# Output of a DFT surrogate for possibly hypothetical materials

Crystal & Space group & Functional & Result \\
\hline
MgPaNa₂O₆ & P1̄ & ML-DFT-r2SCAN & vib. free energy (298 K) 21 meV atom⁻¹ \\
TbLiSe2 & P-421m & ML-r²SCAN+rVV10 and r²SCAN & Eb (electron polaron) 49 meV \\